Surrogate-model predictions

compound, method, remark, result
Cu6Sn5 (001) (C2/c)/IrGe (011) (Pnma) interface, surrogate r2SCAN+rVV10, -, interface separation energy 2.35 J/m^2
PaAs2 (001) (P4/nmm)/Sr3Ti2O7 (001) (I4/mmm) interface, surrogate r2SCAN+rVV10, this method failed a lab check: work of separation, interface separation energy 1.14 J/m^2
SnO2 (110) (P42/mnm)/Nd2O2S (0001) (P-3m1) interface, surrogate r2SCAN+rVV10, -, interface separation energy 1.28 J/m^2
film of Al (111) on C (001) (diamond type), surrogate r2SCAN+rVV10, this method failed its lab check, work of interfacial separation per unit area 2.85 J/m^2
film of Ga (010) on Pb-terminated tetragonal perovskite-type PbTiO3 (100), surrogate r2SCAN+rVV10, this method failed a lab check: a work of adhesion's change between two substrates, work of interfacial separation per unit area 0.55 J/m^2
film of Os (0001) on Re-terminated rhenium diboride-type ReB2 (0001), surrogate r2SCAN+rVV10, "this method has passed no lab check, and failed one on pairs that react", work of interfacial separation per unit area 6.7 J/m^2
Sr3SnO (100) (Pm-3m)/YRh2 (110) (Fd-3m) interface, surrogate r2SCAN+rVV10, -, interface separation energy 2.16 J/m^2
film of Cu (111) on rhenium diboride-type ReB2 (11−20), surrogate r2SCAN+rVV10, "this method has passed no lab check, and failed one on pairs that react", work of interfacial separation per unit area 3.88 J/m^2
BiVO4 (11-1) (C2/c)/MgCN2 (01-12) (R-3m) interface, surrogate r2SCAN+rVV10, -, interface separation energy 0.5 J/m^2
MgCl2 (0001) (P-3m1)/BaMg2P2 (0001) (P-3m1) interface, surrogate r2SCAN+rVV10, -, interface separation energy 0.23 J/m^2
Pnma Pt2Ge3(201) on Pnma MoGe2(101), surrogate r2SCAN+rVV10, -, interface separation energy 2.58 J/m^2
MoP2 (021) (Cmc21)/TaN (100) (Fm-3m) interface, surrogate r2SCAN+rVV10, -, interface separation energy 2.41 J/m^2
NiGe (001) (Pnma)/ZnS (110) (F-43m) interface, surrogate r2SCAN+rVV10, this method failed a lab check: work of separation, interface separation energy 0.75 J/m^2
Cu2GeTe3 (121) (Imm2)/Ni3Se2 (01-12) (R32) interface, surrogate r2SCAN+rVV10, -, interface separation energy 1 J/m^2
Ti3InN (111) (Pm-3m)/CaI2 (0001) (P-3m1) interface, surrogate r2SCAN+rVV10, this method failed a lab check: work of separation, interface separation energy 0.29 J/m^2
TbTe (100) (Fm-3m)/Zr3GeO8 (001) (I-42m) interface, surrogate r2SCAN+rVV10, this method failed a lab check: work of separation, interface separation energy 1.33 J/m^2
TaAs (101) (I41md)/BiCuS2 (001) (Pnma) interface, surrogate r2SCAN+rVV10, this method failed a lab check: work of separation, interface separation energy 1.41 J/m^2
BeSe (110) (F-43m)/Dy2O3 (110) (Ia-3) interface, surrogate r2SCAN+rVV10, -, interface separation energy 1.8 J/m^2
SrMg (111) (Pm-3m)/Pt2B (0001) (P63/mmc) interface, surrogate r2SCAN+rVV10, -, interface separation energy 3.2 J/m^2
R-3m Ba3As2O8(01-12) on Pnma LaScO3(001), surrogate r2SCAN+rVV10, -, interface separation energy 1.39 J/m^2
La (0001) (P63/mmc)/TaNi3 (001) (Pmmn) interface, surrogate r2SCAN+rVV10, -, interface separation energy 3.51 J/m^2
Fm-3m Ni(100) on Pnma Li3PO4(110), surrogate r2SCAN+rVV10, this method failed a lab check: work of separation, interface separation energy 0.79 J/m^2
LuMg (110) (Pm-3m)/YRh2 (110) (Fd-3m) interface, surrogate r2SCAN+rVV10, -, interface separation energy 3.65 J/m^2
TiSb2 (101) (I4/mcm)/ZrGe (010) (Pnma) interface, surrogate r2SCAN+rVV10, -, interface separation energy 2.03 J/m^2
La (0001) (P63/mmc)/CrO2 (100) (P42/mnm) interface, surrogate r2SCAN+rVV10, -, interface separation energy 3.9 J/m^2
W (100) (Im-3m)/Ru7B3 (11-20) (P63mc) interface, surrogate r2SCAN+rVV10, -, interface separation energy 6.15 J/m^2
V2C (110) (Pbcn)/V3Sn (100) (Pm-3n) interface, surrogate r2SCAN+rVV10, -, interface separation energy 4.81 J/m^2
GeTe (111) (Fm-3m)/InSe (0001) (P-6m2) interface, surrogate r2SCAN+rVV10, -, interface separation energy 0.33 J/m^2
Mg4Ta2O9 (0001) (P-3c1)/CaCd2As2 (0001) (P-3m1) interface, surrogate r2SCAN+rVV10, -, interface separation energy 0.79 J/m^2
I-42d SiO2(101) on Pnma Ca2Ge(100), surrogate r2SCAN+rVV10, -, interface separation energy 2.3 J/m^2
P6/mmm ZrB2(10-11) on P63/mmc Hf(0001), surrogate r2SCAN+rVV10, -, interface separation energy 4.33 J/m^2
TiRe (100) (Pm-3m)/NbN (10-10) (P-6m2) interface, surrogate r2SCAN+rVV10, -, interface separation energy 3.47 J/m^2